Rough figures, taken from calculations and perturbed at random.

Approximate r2SCAN+rVV10 with HSE06 band edges predicts the valence band step from Ca3SnO to AlP for F-43m AlP(110) on Pm-3m Ca3SnO(110) to be -2.59 eV.
For interfacial As-site O in the AlAs/GaAs(001) heterostructure (1.56×10¹⁴ atoms/cm²) (remark: a nearly equal site gives another shift), we find the approximate DFT (r2SCAN) energy of segregation to the interface from within GaAs to be about -1.0 eV.
If you need the E_bind (neutral defects, energy cost of separating the pair) for the Li_i-Zn_Ga associate in ZB GaAs, approximate hybrid DFT (HSE06) gives about 1.9 eV.
The E_bind (neutral defects, energy cost of separating the pair) that approximate hybrid DFT (HSE06) assigns to C on N's site next to Cd on Ga's site in wurtzite GaN (P63mc) is about 1.18 eV.
Approximate hybrid DFT (HSE06) | N on O's site next to Y on Hf's site in monoclinic HfO2 (P21/c) (remark: the host may rearrange around N_O–Y_Hf(+1)) | (+/2−) transition level below the conduction band | 3.57 eV
System: the interface of CaSnO3 with K0.5Ag0.5Ta0.25Nb0.75O3 on K0.5Ag0.5Ta0.25Nb0.75O3(001) (remark: this method failed a lab check: barrier for electrons); functional: approximate dielectric-dependent hybrid + spin-orbit coupling; conduction band step from CaSnO3 to K0.5Ag0.5Ta0.25Nb0.75O3: about -1.19 eV.
The table lists the approximate DFT (r2SCAN) 3D migration energy barrier Em for Sb_i migration in Sc2O3 (Ia-3, cubic, bixbyite, q=+1) as about 2.55 eV.
Approximate hybrid DFT (HSE06) puts the partitioning energy (bulk In0.25Ga0.75N minus bulk GaN) for interfacial N-site Bi in the In0.25Ga0.75N/GaN(0001) heterostructure (2.85×10¹⁴ atoms/cm²) at -0.61 eV.
For W Σ3(112) GB (3× cell, F_i at site 1, Si_i at site 3, S_W at the compressed site), the E_seg per defect at the approximate r2SCAN (Ansatz, on a learned potential's structure, grain ang: 15, mesh ang: 24, relaxed ang: 11) level of theory is about -0.4 eV.
Based on approximate DFT (r2SCAN), the migration energy (Em) parallel to [1 0 1] for Co_i migration in HfO2 (P21/c, monoclinic, monoclinic, q=+2, unpaired electrons: 1) (remark: If the spin changes on the way, to 3 unpaired electrons, the barrier in r2SCAN could be as low as 3.10 eV; If the spin changes on the way, to 3 unpaired electrons, the barrier in HSE06 could be as low as 2.89 eV) is estimated at 3.38 eV.
[approximate HSE06 + spin-orbit coupling] The energy of segregation from the bulk for B substituting for Si in atomic plane 5 of the interface between amorphous Ti0.33(Si,Ge)0.67 and Si0.5Ge0.5 (site 1, coordinated by 1 Ge and 3 Si, sample 4) is -0.32 eV.
The short answer is that the approximate hybrid DFT (HSE06) (7+/5+) transition level above the valence band for the F_O-C_O associate in monoclinic HfO2 (P21/c, monoclinic) (remark: C_O–F_O(+7) has rearranged away from the named sites; C_O–F_O(+7) may not be converged; C_O–F_O(+5) may not be converged) is 1.84 eV.
According to approximate DFT (r2SCAN), the E_bind (Ga_Si′ + Pt_Si^•• ⇌ (Ga_Si–Pt_Si)^•, energy cost of separating the pair) for Ga on Si's site next to Pt on Si's site in diamond cubic Si (Fd-3m) equals 0.76 eV.
The Arrhenius activation energy for diffusion obtained with approximate DFT (r2SCAN) for Al migration by the vacancy mechanism in Ta (Im-3m, bcc, on Ta's site, paired with a vacancy of Ta) is 3.2 eV.
Approximate PBE0 predicts the E_bind (C_O^•••• + Si_Hf^× ⇌ (C_O–Si_Hf)^••••, energy cost of separating the pair) for the Si_Hf-C_O associate in monoclinic HfO2 to be 3.0 eV.
Next is antimony sitting on arsenic or phosphorus sites where the In0.5Al0.5As layer meets the underlying InP(001) (1.43×10¹⁴ atoms/cm²), where approximate hybrid DFT (HSE06) puts the energy of segregation to the interface from within InP at 0.0 eV.
Estimated E_bind (Cd_Ga′ + Si_Ga^• ⇌ (Cd_Ga–Si_Ga)^×, energy cost of separating the pair) for the Si_Ga-Cd_Ga associate in 3C-GaP (approximate DFT (r2SCAN)): about 0.53 eV.
